Estimates, from a fitted model

# ML-estimated hardness [GPa]; ML-estimated melting temperature T_m [kelvin]
F5Sb0.5Ta0.5, 1.75 409
NdRuSi3, 5.5 1708
SrBi, 1.13 1368
Au2Ge2Tb, 2.29 1297
ScTbC2, 9.2 2207
PrCoSi, 6.1 1625
SrCeAgSn2Se5, 1.50 1304
Nd4Mn1.395Ni0.155Ag1.25Ge4 (C2/m), 4.02 1535
Sm2Pb2O7, 8.6 1834
LiCuS, 2.05 1259
Fe2.82Rh0.18N1.08, 7.8 1378
YCl4, 0.89 665
Mn7V6, 7.0 1735
Na2Al, 1.06 581
NaLi2P (Fm-3m), 2.84 1128
Ti3Ge2, 9.8 2204
La2(FeSi)3, 7.8 1641
AlAg5, 2.26 1122
V2.44Ge1.56, 7.4 1878
SmNi3B (Pm-3m), 6.4 1514
K1.2Na1.8As, 1.13 954
TaBe2, 15.1 2348
Fe0.97Sb1.99As0.014P0.006O4, 2.60 1064
La3Sc2S7, 3.17 1861